Rough figures, taken from calculations and perturbed at random

* 4H-SiC, Al_Si-V_Si pair: approximate HSE06 (remark: Al_Si–v_Si(-4) may not be converged; Al_Si–v_Si can rearrange into a lower defect) energy of the -3/-4 transition above the valence band top 3.48 eV
* Ge-I, P on Ge's site next to Sn on Ge's site: approximate HSE06 complex binding energy for total charge +1 0.13 eV
* diamond cubic Si, 1NN complex of Sb occupying one Si site with C substituting for Si: approximate HSE06 thermodynamic charge transition level (+1/0) from the valence band 1.3 eV
* HfZrO4 (space group Pc), Y substituting for Hf adjacent to the O vacancy, an ordered alloy: approximate HSE06 charge-conserving binding energy for Y_Hf(-1) + v_O(-2) → Y_Hf–v_O(-3) -0.18 eV
* α-Al2O3, 1NN complex of interstitial H with the C-on-Al substitution: approximate HSE06 binding energy for all-neutral constituents 4.57 eV
* monoclinic HfO2, complex of yttrium at a hafnium site and yttrium replacing a hafnium atom: approximate HSE06 (remark: the host may rearrange around Y_Hf–Y_Hf(+1)) transition level above valence band (+1/0) 0.07 eV
* monoclinic ZrO2, Ti substituting for Zr beside a Mg atom occupying a Zr site: approximate HSE06 binding energy (Fermi level at mid-gap) 0.29 eV